Machine-learning estimates, not calculations

crystal  symmetry  case  theory  migration barrier [eV]
WS2  P63/mmc  Si migration by the interstitial mechanism, bulk 2H, charge +2  ML-estimated r²SCAN  1.32
3C-SiC  -  O interstitial migration, q = +2  ML-HSE  3.57
bixbyite Y₂O₃  -  Nb interstitial migration, q = +2  ML-r²SCAN  2.28
fcc Au  -  He interstitial migration  ML-predicted r²SCAN  0.17